# Values estimated by a neural network for materials that may not exist (not simulated directly)

Task: estimate the ML-r2SCAN result for CeCu2Si (cerium copper silicide) in Cmcm.
Answer: plasma frequency 2.77 eV

Task: estimate the ML-r2SCAN+rVV10 result for B-C-Co glass (36 at.% C and 7 at.% Co, balance B, 2.449 g/cc) (remark: a learned potential made the glass).
Answer: formation energy per atom 0.30 eV per atom

Task: estimate the ML-HSE06 result for WVTe2S2 in P-6m2.
Answer: predicted E_gap 0.00 eV

Q: What does ML-r2SCAN+rVV10 with HSE06 band edges give for Pt3Sn(111) on LaGaO3(120) (orthorhombic perovskite structure)?
A: The electron Schottky barrier is 2.89 eV.

Q: What does ML-r2SCAN give for Zn6Ga10Sn3P18 (zinc gallium tin phosphide) in P-43n?
A: The bulk modulus B is 81 GPa.

Task: estimate the ML-r2SCAN+rVV10 result for the (0001) face of intermetallic VCr3MnSn in P3m1.
Answer: WF 4.45 eV

Q: What does ML-r2SCAN give for the (110) face of NaPbRu2O7 (sodium lead ruthenium oxide) in Imma?
A: The specific surface energy is 0.95 J/m2.

Q: What does ML-r2SCAN+rVV10 give for amorphous Si54P46 oxynitride with 42% N (remark: a learned potential made the glass)?
A: The formation energy per atom is -1.84 eV per atom.

Q: What does ML-r2SCAN+rVV10 give for rock-salt NpN?
A: The plasma frequency is 3.77 eV.

Q: What does an ML model of the study of adsorption in HSE06+D4 (starting from r2SCAN's structures) give for the (010) surface of Zn2Ga8Al in C2/m?
A: The S adsorption energy (HSE06+D4) is -1.06 eV.

Task: estimate the ML model of a learned potential result for Al-Si-Ta-O glass (cation ratio Al:Si:Ta = 68:22:10).
Answer: mass density (ρ) 3.38 g/cc

Q: What does ML-r2SCANh give for Cu2ReTeWNO12 in P21/c?
A: The ε(0) is 10.9.